Surrogate-model predictions

Calculations on hexagonal NbN (10-10) grown on cubic Co2FeAl (111) with ML-estimated r2SCAN+rVV10 yield a work of separation of 2.78 J/m².
Calculations on tetragonal CrO2 (101) grown on hexagonal Nb5N6 (0001) with ML-estimated r2SCAN+rVV10 yield a work of separation of 3.49 J/m².